Estimated by a model fitted to DFT

monoclinic ZrO2 (P21/c), La on Zr's site next to Sb on Zr's site by ML-hybrid DFT (HSE06) → binding energy of the complex for Fermi energy at the conduction band edge (isolated defects minus complex) -0.02 eV
alpha-Al2O3 (R-3c), C–Cu defect pair (C_O–Cu_i) by ML-estimated hybrid DFT (HSE06) → binding energy of the complex for (C_O-Cu_i)⁶⁺ formed from C_O⁴⁺ + Cu_i²⁺ (isolated defects minus complex) -2.28 eV
beta-Ga2O3 (C2/m), La–S defect pair (LaGa–SO) by estimated hybrid DFT (HSE06) (remark: shallow levels aren't counted) → transition level ε(2+/0) measured from the VBM 1.8 eV
beta-Si3N4, La–H defect pair (La_Si–H_i) by ML-predicted hybrid DFT (HSE06) (remark: shallow levels aren't counted) → transition level ε(0/2−) measured from the VBM 4.23 eV
ZnSe, Ca–Mn defect pair (CaZn–MnZn) by estimated hybrid DFT (HSE06) → binding energy of the complex for (Ca_Zn-Mn_Zn)⁰ formed from Ca_Zn⁰ + Mn_Zn⁰ (isolated defects minus complex) 0.12 eV
HfZrO4 (Pc), Cd–La defect pair (CdZr–LaZr), ordered arrangement of the alloy atoms by estimated hybrid DFT (HSE06) (remark: shallow levels aren't counted) → transition level ε(1+/0) measured from the VBM 0.62 eV
cubic Y2O3 (Ia-3), Na–Zr defect pair (NaY–ZrY) by ML-predicted hybrid DFT (HSE06) → binding energy of the complex for (Na_Y-Zr_Y)²⁻ formed from Na_Y²⁻ + Zr_Y⁰ (isolated defects minus complex) 0.21 eV
zinc-blende BAs, Ti–Co defect pair (Ti_B–Co_i) by ML-hybrid DFT (HSE06) → binding energy of the complex for neutral defects (isolated defects minus complex) 0.6 eV
wurtzite GaN (P63mc), Cu on Ga's site next to Zr on Ga's site by ML-predicted hybrid DFT (HSE06) → binding energy of the complex for (Cu_Ga-Zr_Ga)¹⁻ formed from Cu_Ga²⁻ + Zr_Ga¹⁺ (isolated defects minus complex) 1.09 eV
4H-SiC, Ge–H defect pair (Ge_Si–H_i) by surrogate hybrid DFT (HSE06) → binding energy of the complex for (Ge_Si-H_i)¹⁺ formed from Ge_Si⁰ + H_i¹⁺ (isolated defects minus complex) 0.14 eV
InP, As–vacancy defect pair (AsIn–VIn) by estimated hybrid DFT (HSE06) → binding energy of the complex for (As_In-V_In)¹⁻ formed from As_In¹⁺ + V_In²⁻ (isolated defects minus complex) 1.47 eV
2H-MoS2 (P63/mmc), Cl on S's site next to interstitial Co by ML-estimated hybrid DFT (HSE06) → binding energy of the complex for (Cl_S-Co_i)⁰ formed from Cl_S⁰ + Co_i⁰ (isolated defects minus complex) 0.29 eV